Estimates for ideal, clean interfaces

formula; method; remark; interface separation energy [J/m²]
monoclinic TaS3(10-2)/antifluorite Rh2P(111); ML-estimated r²SCAN+rVV10; -; 1.13
Pm-3m TbMg(110) on R-3m RbNdO2(10-14); ML-estimated r²SCAN+rVV10; this method failed a lab check: work of separation; 0.79